strontium selenide (100) on a LuNiSb(110) substrate was studied in ML-r2SCAN+rVV10 (remark: this method failed a lab check), where its work of separation equals 0.86 J/m². Within ML-r2SCAN+rVV10, Fd-3m LaRu2(111) on P4/mmm TiAl(101) (remark: this method failed a lab check) is found to have a work of separation of 2.84 J/m². Within ML-r2SCAN+rVV10, V3Sb(100) on a calcium titanate (100) substrate (remark: this method failed a lab check) is found to have a work of separation of 2.15 J/m². Within ML-r2SCAN+rVV10, Cmcm Gd3NbO7(111) on Pnma GeSe(001) (remark: this method failed a lab check) is found to have a work of separation of 0.99 J/m². Within ML-r2SCAN+rVV10, platinum manganese (001) on a CaMg2Sb2(0001) substrate, coincidence cell 2 (remark: this method failed a lab check) is found to have a work of separation of 1.93 J/m². Within ML-r2SCAN+rVV10, ScNi2(100) on a silver aluminum telluride (101) substrate (remark: this method failed a lab check) is found to have a work of separation of 2.12 J/m². Within ML-r2SCAN+rVV10, gold(110) on a copper indium telluride (001) substrate (remark: this method failed a lab check) is found to have a work of separation of 1.44 J/m². Ti5Se4(110) on an AuSn(0001) substrate was studied in ML-r2SCAN+rVV10 (remark: this method failed a lab check), where its work of separation equals 1.16 J/m².